SrNbAsO₆ (P312) by ML-r2SCAN -> max. coupling kt² 0.12 %